MgTa$_2$O$_6$ [P-3, #147] | ML-HSE06 | estimated VBM–CBM gap 5.53 eV
LiI·H2N [Pmma] | ML-HSE06 | estimated VBM–CBM gap 4.82 eV